Surrogate-model predictions for materials that may not exist (not first-principles results).

Er2CCl2 (space group Ima2), at 300 K
functional: ML-r²SCAN+rVV10
isochoric volumetric heat capacity: 1.8 MJ/(m³ K)

CdCs₂GeTe₄ (space group C2/c), 300 K
functional: ML-r²SCAN+rVV10
isochoric volumetric heat capacity: 1.0 MJ/(m³ K)

zinc molybdenum oxide ZnMoO₄ (space group C2/c), 300 K
functional: ML-r2SCAN
isochoric volumetric heat capacity: 2.5 MJ/(m³ K)

potassium bismuth oxide KBiO₂ (space group C2/c), 300 K
functional: ML-r2SCAN
isochoric volumetric heat capacity: 1.9 MJ/(m³ K)